compound; symmetry; system; theory; remark; result
Mg4HgS5; I-4; -; ML-r2SCAN+rVV10; -; estimated electronic band gap 2.77 eV
Ba4RhIn; C2/c; (100) surface; ML-r2SCAN meta-GGA; -; WF 2.29 eV
Na3NbO4; P1; -; ML-HSE06 hybrid DFT; -; estimated electronic band gap 5.52 eV
In0.4375Al0.5625As/InP on GaP(001); -; -; ML-HSE06 with spin–orbit coupling; this method failed a lab check; valence band offset (In0.4375Al0.5625As relative to InP) 0.18 eV
Hf2Mg3HgSe8; Cm; -; ML-r2SCAN+rVV10; -; average electron effective mass 0.50 m_0
Pt8In2Sb; P4/mmm; neutral antimony vacancy defect (Vac_Sb), Sb-rich; ML-DFT (PBEsol); -; E_form 3.29 eV
amorphous strontium magnesium oxide (Mg/(Sr+Mg) = 0.17); -; -; ML-r2SCAN meta-GGA; a learned potential made the glass; ε(0) 13.5
amorphous silicon tantalum oxynitride (Si0.82Ta0.18O1.572N0.345); -; -; an ML model of a learned potential; -; mass density (ρ) 3.35 g/cm³